Surrogate-model predictions

surrogate HSE06 gives interstitial C next to interstitial Fe in diamond cubic Si in Fd-3m a neutral binding energy of 1.5 eV.
ML-HSE06 gives substitutional Ba on the Si site paired with a single Li atom replacing Si at nearest-neighbour distance in α-quartz SiO2 a binding energy (attraction positive) for Ba_Si(-2) + Li_Si(-3) → Ba_Si–Li_Si(-5) of -2.07 eV.
ML-HSE06 gives the N_Ge substitutional defect and one N atom in place of a host Ge atom on neighbouring sites in zinc-blende SiGe (an ordered alloy) a pair binding energy at total charge 0 of 1.13 eV.
ML-predicted HSE06 gives a Te_C substitution next to a Li atom at an interstitial site in 4H-SiC in P63mc a binding energy with pair and constituents neutral of 0.87 eV.
ML-estimated HSE06 predicts that the nearest-neighbour pair of the Si_O substitutional defect and the P-on-Zr substitution in monoclinic ZrO2 has a binding energy (positive if they attract) (between neutral defects) of 3.69 eV.
ML-estimated HSE06 predicts that the F_As substitutional defect and one B atom in place of a host Ga atom side by side in CuAu-I ordered InGaAs2 in P-4m2 (an ordered alloy) has a complex binding energy, B_Ga(0) + F_As(0) → B_Ga–F_As(0) of 0.37 eV.
surrogate HSE06 gives a single B interstitial directly beside La substituting for B in c-BN a binding energy (Fermi level at mid-gap) of 0.81 eV.
surrogate HSE06 predicts that a single Te atom replacing O with F at a site normally held by O as its nearest neighbour in Hf0.5Zr0.5O2 in hafnia's polar orthorhombic form, with Hf and Zr in alternate (001) planes has a complex binding energy, F_O(+1) + Te_O(-2) → F_O–Te_O(-1) of 0.96 eV.
ML-HSE06 predicts that Al on Ga's site next to interstitial Co in β-Ga2O3 has a complex binding energy with E_F at the host's own trapped hole's level of -0.04 eV.
ML-predicted HSE06 gives the C_i defect as a nearest neighbour of an extra La atom between lattice sites in hexagonal La2O3 a binding energy (positive if they attract) (C_i(+4) + La_i(+3) → C_i–La_i(+7)) of -1.42 eV.
ML-HSE gives a substitutional lanthanum impurity at the hafnium site complexed with the vanadium interstitial in orthorhombic hafnium oxide in No. 29 an association energy (La$_{\mathrm{Hf}}$ (q = -1) + vanadium$_{\mathrm{i}}$ (q = -2) → (La$_{\mathrm{Hf}}$-vanadium$_{\mathrm{i}}$) (q = -3), positive means attraction) of 0.23 eV.
estimated HSE06 predicts that interstitial C beside C in place of one Ga atom in wurtzite GaN has a complex binding energy, C_Ga(+1) + C_i(+2) → C_Ga–C_i(+3) of 2.18 eV.
ML-HSE06 gives an extra, interstitial Cl atom next to an extra, interstitial F atom in zinc-blende GaAs a binding energy (positive if they attract) (Cl_i(+1) + F_i(-1) → Cl_i–F_i(0)) of 0.87 eV.
ML-HSE06 gives substitutional In on the Al site immediately neighbouring In at a site normally held by Al in α-Al2O3 in R-3c a binding energy, neutral complex from neutral partners of 0.02 eV.
surrogate HSE06 predicts that a nearest-neighbor pair of Re replacing a Mo atom and Br at a S site in 2H-MoS2 has a binding energy (positive if they attract) (Br_S(+1) + Re_Mo(0) → Br_S–Re_Mo(+1)) of -0.04 eV.
ML-predicted HSE06 gives niobium on the germanium site next to silicon substituting for germanium in rutile GeO2 a binding energy when E_F lies at the conduction band's bottom of 0.11 eV.